Properties predicted by machine learning for materials that may not exist (not calculations)

Ir6 Mn1 Sn1 (P-6m2) by ML-r²SCAN => largest spin magnetic moment in an atom-centered sphere 3.43 μ_B
Np1 S1 Sb1 (P2_1/m) by ML-r2SCAN+rVV10 => largest spin magnetic moment in an atom-centered sphere 3.80 μ_B
Ca1 Co1 In1 Ir1 (F-43m) by ML-r²SCAN => largest spin magnetic moment in an atom-centered sphere 1.72 μ_B
Au4 Fe1 Mg1 Zn2 (P4/mmm) by ML-r²SCAN => largest spin magnetic moment in an atom-centered sphere 3.24 μ_B